Estimates for ideal, clean interfaces

Crystal & Theory & Remark & Interfacial work of separation [J m⁻²] \\
\hline
Nb2O5(110)/Pb(111) interface & estimated r2SCAN+rVV10 & this method failed a lab check: a work of adhesion's change between two substrates & 0.52 \\
P63/mmc Nb2GaC(0001) on Cmcm CaAg(010) & estimated r2SCAN+rVV10 & - & 2.26 \\
trigonal TiTe2(0001) deposited on monoclinic Hf2Te(001) & estimated r2SCAN+rVV10 & - & 0.71 \\
MAX-phase V2GaC(0001) deposited on bcc Li(110) & estimated r2SCAN+rVV10 & - & 2.23 \\
orthorhombic Ag3Sn(001) deposited on rhombohedral AgInO2(01-12) & estimated r2SCAN+rVV10 & this method failed a lab check: work of separation & 0.94 \\
R3m GeTe(11-20) on C2/m AlNbO4(110) & estimated r2SCAN+rVV10 & - & 0.5 \\
tetragonal Ca4Sb2O(001) deposited on tetragonal NiF2(100) & estimated r2SCAN+rVV10 & - & 0.97 \\
CsCl-type SmRh(100) deposited on cubic GaSb(110) & estimated r2SCAN+rVV10 & this method failed a lab check: work of separation & 2.62 \\